formula, space group, theory, electron effective mass [electron masses]
SrBi5SbTe8Se2, Pmmm, ML-r²SCAN, 0.155
LiTlUTe3, #63, ML-r2SCAN+rVV10, 3.8
Al2O2Se, #36, ML-r2SCAN+rVV10, 0.36
CsNO3, #59, ML-r²SCAN, 3.5